Estimates, from a fitted model

compound | ML-estimated Poissons ratio
Al2Cd | 0.34
N2Te | 0.25
CeMg2 | 0.27
Zr3SiC2 | 0.21
Zr0.2Ti0.8B1.97 | 0.11
rhombohedral LaCo0.2Zn0.8O3 (R-3c) | 0.32
Mg2.99La0.01Sb2 (P-3m1) | 0.33
C11Si6SnTi18 | 0.20